Surrogate-model predictions

At the ML-r²SCAN+rVV10 level, Ba3MgNb2O9 (11-20) with a Co2FeAl (110) overlayer (remark: this method failed a lab check: work of separation) shows a work of separation of 1.31 J m-2.